Values estimated by a neural network for real and hypothetical materials (not first-principles results):

Calculations on a (111)-oriented K4YNp3O12 surface in Im-3m with an ML model of the study of adsorption in HSE06+D4 (starting from r2SCAN's structures) yield an E_ads of CO (HSE06+D4) of -0.50 eV.

With an ML model of the study of adsorption in HSE06+D4 (starting from r2SCAN's structures), we obtain for a (10-13)-oriented La9Y3Pd16 surface in P63/mmc a F adsorption energy (HSE06+D4) of -3.01 eV.

Calculations on a (001)-oriented LaRh3As2 surface in C2/m with ML-RPBE yield a RPBE ΔE_ads(*O) of -0.52 eV.

With an ML model of the study of adsorption in HSE06+D4 (starting from r2SCAN's structures), we obtain for a (112)-oriented KAl6O2N5 surface in P-4m2 an E_ads of CO (HSE06+D4) of -1.68 eV.

With ML-RPBE, we obtain for a (11-21)-oriented Mg32InBi26 surface in P-31m a RPBE ΔE_ads(*H) of -0.01 eV.

Calculations on a (10-10)-oriented Cr2BiC surface in P63/mmc with ML-r²SCAN yield a r2SCAN-calculated hydrogen adsorption energy ΔE_H of -0.24 eV.

With ML-RPBE, we obtain for a (100)-oriented Ni2Al3Ge surface in Fd-3m a RPBE ΔE_ads(*N) of -0.10 eV.

With an ML model of the study of adsorption in HSE06 (starting from r2SCAN's structures), we obtain for the (10-14) surface of Ac4N3 in R-3m a HSE06 adsorption energy of OH of -2.33 eV.

With ML-RPBE, we obtain for a (321)-oriented Ba5Sn2As surface in I4/mcm a RPBE Ead(OH) of -1.91 eV.

Calculations on the (101) surface of La3MgCu2 in Pnma with ML-RPBE yield a RPBE Ead(CO) of -2.08 eV.

With an ML model of the study of adsorption in HSE06 (starting from r2SCAN's structures), we obtain for a (10-14)-oriented Cs4BaCaV4Se7O7 surface in R-3m a HSE06 adsorption energy of H2O of -0.71 eV.

With ML-RPBE, we obtain for a (001)-oriented Ta4BeNi16B3 surface in I4/mmm a RPBE Ead(CH3) of 0.32 eV.

With ML-BEEF-vdW, on RPBE's structures, we obtain for the (112) surface of Pt5GaSi in P4/mmm a ΔE_ads of H* (DFT, BEEF-vdW) of -0.50 eV.

With ML-r²SCAN, we obtain for a (001)-oriented Sc2Tc3Si4 surface in P21/c an E_ads of CO (r2SCAN) of -2.52 eV.

With ML-RPBE, we obtain for a (40-1)-oriented MgYAu4 surface in C2/m a RPBE ΔE_ads(*S) of -1.17 eV.

With ML-r²SCAN, we obtain for a (100)-oriented Y3Ga4N4O9 surface in I-42m a r2SCAN-calculated hydrogen adsorption energy ΔE_H of -1.39 eV.

With ML-RPBE, we obtain for the (103) surface of Hf5PtBi2 in I4/mcm a RPBE ΔE_ads(*N) of -2.99 eV.

With ML-BEEF-vdW, on RPBE's structures, we obtain for a (10-14)-oriented LaPaC2 surface in R-3m a CH3 adsorption energy (BEEF-vdW) of 0.35 eV.

Calculations on the (001) surface of YPd5Al2 in I4/mmm with ML-RPBE yield a RPBE ΔE_ads(*N) of 0.08 eV.

With an ML model of the study of adsorption in HSE06 (starting from r2SCAN's structures), we obtain for the (10-1) surface of Ir8Ga8I in C2/m a DFT-HSE06 adsorption energy of atomic hydrogen of -0.54 eV.

Calculations on a (11-4)-oriented indium(III) telluride surface in P2/m with ML-RPBE yield a RPBE ΔE_ads(*H) of 0.53 eV.

Calculations on a (10-13)-oriented ZrBeAl surface in P-6m2 with ML-RPBE yield a RPBE ΔE_ads(*H) of -0.84 eV.

With an ML model of the study of adsorption in HSE06 (starting from r2SCAN's structures), we obtain for a (112)-oriented Rh2TiGa surface in I4/mmm a DFT-HSE06 adsorption energy of atomic hydrogen of -0.64 eV.

Calculations on a (001)-oriented AgSi2As3 surface in Cc with ML-BEEF-vdW, on RPBE's structures yield a COOH adsorption energy (BEEF-vdW) of -0.60 eV.